β-Al1.25In0.5Ga0.25O3/β-AlIn0.25Ga0.75O3 on a (010) β-Al0.25In0.25Ga1.5O3 substrate was studied in an ML model of a dielectric-dependent hybrid + SOC (remark: this method failed a lab check), where its valence band offset ΔEv (positive if lower in β-AlIn0.25Ga0.75O3) equals -0.08 eV.

β-Al1.25In0.5Ga0.25O3/β-Al1.25Ga0.75O3 on a (−201) β-Ga2O3 substrate was studied in an ML model of a dielectric-dependent hybrid + SOC (remark: this method failed a lab check), where its valence band offset ΔEv (positive if lower in β-Al1.25Ga0.75O3) equals 0.39 eV.